Surrogate-model predictions

HfN (100) on a BAsO₄ (100) substrate
functional: estimated r²SCAN+rVV10
remark: this method failed a lab check: work of separation
work of separation W_sep: 2.33 J/m²

InGaZnO₄ (11-20) on a tetragonal PbTiO₃ (100) substrate
functional: estimated r²SCAN+rVV10
work of separation W_sep: 1.94 J/m²

P213 RhSi(100) on Pm-3n V3Ge(100)
functional: estimated r²SCAN+rVV10
work of separation W_sep: 4.04 J/m²

Ni₂Si (101) on a BaMg₂Sb₂ (10-11) substrate
functional: estimated r²SCAN+rVV10
remark: this method failed a lab check: work of separation
work of separation W_sep: 1.44 J/m²

Ta₅B₆ (010) on an As (0001) substrate
functional: estimated r²SCAN+rVV10
work of separation W_sep: 1.39 J/m²

YAg (110) on a Ni₃S₂ (10-11) substrate
functional: estimated r²SCAN+rVV10
work of separation W_sep: 2.46 J/m²

CuS₂ (100) on a SiSe₂ (110) substrate
functional: estimated r²SCAN+rVV10
remark: this method failed a lab check: work of separation
work of separation W_sep: 0.19 J/m²

IrGe₄ (0001) on a LaRh₂ (111) substrate
functional: estimated r²SCAN+rVV10
work of separation W_sep: 3.27 J/m²

CoSn₂ (101) on a 4H SiC (11-20) substrate
functional: estimated r²SCAN+rVV10
remark: this method failed a lab check: work of separation
work of separation W_sep: 2.03 J/m²

AlB2-type YSi₂ (10-10) on a Pd₃Te₂ (110) substrate
functional: estimated r²SCAN+rVV10
work of separation W_sep: 2.55 J/m²

Co₂MnAl (110) on a VN (100) substrate
functional: estimated r²SCAN+rVV10
work of separation W_sep: 2.97 J/m²

ScB₂ (11-20) on a MoC (10-10) substrate
functional: estimated r²SCAN+rVV10
work of separation W_sep: 4.52 J/m²